Surrogate-model predictions

Q: What does ML-predicted HSE06 give for a nearest-neighbor pair of interstitial Ni and substitutional Al on the Zr sublattice in monoclinic ZrO2 (remark: shallow levels aren't counted)?
A: The thermodynamic +2/+1 level above the valence band is 1.15 eV.

Task: estimate the surrogate HSE06 result for the V_N-F_i pair in wurtzite GaN (P63mc) (remark: shallow levels aren't counted).
Answer: transition level for +2/0 relative to the VBM 1.19 eV

Task: estimate the ML-estimated HSE06 result for Mn replacing a Zr atom beside Al in place of one Zr atom in Hf0.5Zr0.5O2 in hafnia's polar orthorhombic form, with Hf and Zr in alternate (001) planes (remark: shallow levels aren't counted).
Answer: position of the 0/-1 level above the VBM 1.4 eV

Q: What does estimated HSE06 give for B on the Al sublattice and substitutional Mn on the Al site on neighbouring sites in wurtzite AlN (remark: shallow levels aren't counted)?
A: The transition level above valence band (0/-1) is 2.35 eV.

Task: estimate the ML-estimated HSE06 result for the 1NN complex of As at a site normally held by O with substitutional Sc on the Hf site in polar orthorhombic HfO2 (remark: shallow levels aren't counted).
Answer: thermodynamic 0/-2 level above the valence band 2.81 eV

Task: estimate the ML-HSE06 result for the first-neighbour pair formed by the Na interstitial and the As-on-O substitution in α-Al2O3 (R-3c) (remark: shallow levels aren't counted).
Answer: position of the +5/+4 level above the VBM 0.34 eV

Q: What does estimated HSE06 give for a complex of a nitrogen atom occupying a carbon site and a Be_i interstitial in 4H-SiC (remark: shallow levels aren't counted)?
A: The +1/0 ionization level above the VBM is 3.11 eV.

Task: estimate the ML-HSE06 result for an interstitial Co atom directly beside an interstitial F atom in crystalline InGaZnO4, with Ga and Zn ordered in rows (remark: shallow levels aren't counted).
Answer: transition level above valence band (+1/0) 2.37 eV